Calculated results with some random noise added

crystal, space group, case, functional, result
h-BN, P63/mmc, B on N's site next to Si on B's site, approximate HSE06 hybrid DFT, transition level ε(0/-) measured from the VBM 3.87 eV
monoclinic hafnium zirconium oxide HfZrO₄, No. 7, "N-Sc pair (N_O–Sc_Hf), ordered arrangement of the alloy atoms", approximate HSE06 hybrid DFT, transition level ε(2+/+) measured from the VBM 2.29 eV
monoclinic HfO2, P21/c, C on O's site next to Mg on Hf's site, approximate HSE06 hybrid DFT, transition level ε(2+/+) measured from the VBM 2.91 eV